ML-r2SCAN predicts that the (101) facet of LaNdAl4O8 (No. 5) (from the bulk band edges) (remark: 4f levels left out) has an E_vac − E_VBM of 4.20 eV. ML-r2SCAN predicts that the (01-1) surface of CsLi4NbO5 (P-1) (from the bulk band edges) has an E_vac − E_VBM of 4.05 eV. ML-HSE06 gives the (20-1) facet of Ag2HgSiTe2S2 (No. 5) (from the bulk band edges) an E_vac − E_VBM of 5.68 eV. ML-HSE06 gives the (102) surface of C6H3Ag2ClO4S (P21/c) (from the bulk band edges) an E_vac − E_VBM of 6.40 eV. ML-r2SCAN gives the (011) facet of RaUO4 (No. 57) (from the bulk band edges) an E_vac − E_VBM of 5.44 eV. ML-r2SCAN predicts that the (201) surface of NaYMg30O32 (P4/mmm) (from the bulk band edges) has an E_vac − E_VBM of 5.21 eV. ML-r²SCAN+U gives the (101) facet of KCo4(PO4)3 (No. 58) (from the bulk band edges) an E_vac − E_VBM of 6.10 eV. ML-r2SCAN gives the (100) facet of KCrO3Br (No. 14) (from the bulk band edges) an E_vac − E_VBM of 7.39 eV. ML-HSE06 predicts that the (0001) surface of BiNb7O19 (P-6c2) (from the bulk band edges) has an E_vac − E_VBM of 9.13 eV. ML-r2SCAN gives the (110) facet of Nd2SiO4Se (No. 57) (from the bulk band edges) (remark: 4f levels left out) an E_vac − E_VBM of 5.40 eV. ML-HSE06 gives the (001) facet of K2PdO2 (No. 71) (from the bulk band edges) an E_vac − E_VBM of 2.32 eV. ML-r²SCAN+U gives the (100) facet of CaMgO(AlO3) (No. 62) (from the bulk band edges) an E_vac − E_VBM of 4.75 eV.